Machine-learning estimates, not calculations

Calculations on Fddd titanium disilicide (010) deposited on P63/mcm Y5Si3(10-10) with surrogate r2SCAN+rVV10 yield a work of separation of 2.55 J/m². With surrogate r2SCAN+rVV10, we obtain for Pa-3 palladium diarsenide (100) deposited on I-42d cadmium silicon arsenide (101) (remark: this method failed a lab check: work of separation) a work of separation of 0.72 J/m². Calculations on I4/mcm Zr2Ni(211) deposited on P-3m1 magnesium iodide (01-11) with surrogate r2SCAN+rVV10 (remark: this method failed a lab check: work of separation) yield a work of separation of 1.03 J/m². With surrogate r2SCAN+rVV10, we obtain for Fm-3m niobium carbide (100) deposited on Pm-3m SrMg(111) a work of separation of 1.6 J/m². With surrogate r2SCAN+rVV10, we obtain for P63/mmc osmium(0001) deposited on Pm-3m potassium tantalate (100) (remark: this method failed a lab check: work of separation) a work of separation of 0.61 J/m². With surrogate r2SCAN+rVV10, we obtain for Pbcn V2C(010) on Pm-3m MgAg(100) a work of separation of 2.52 J/m². With surrogate r2SCAN+rVV10, we obtain for I4mm PZT 50/50 (110) [perovskite (100)] deposited on P-4m2 AlInP2(100) [zincblende (110)] a work of separation of 1.41 J/m². Calculations on osmium(0001) in contact with nickel germanide (011) with surrogate r2SCAN+rVV10 (remark: this method has passed no lab check, and failed one on pairs that react) yield a work of separation of 3.06 J/m². With surrogate r2SCAN+rVV10, we obtain for F-43m boron phosphide (110) deposited on P-421m barium tritelluride (100) a work of separation of 0.84 J/m². Calculations on P63mc CdBr2(0001) on F-43m ZnS(111)B with surrogate r2SCAN+rVV10 yield a work of separation of 0.24 J/m². Calculations on Pmn21 WTe2(001) on P63/mmc Lu(10-11) with surrogate r2SCAN+rVV10 yield a work of separation of 1.96 J/m². With surrogate r2SCAN+rVV10, we obtain for R-3m PdCoO2(01-12) deposited on R-3m antimony(0001) a work of separation of 0.84 J/m².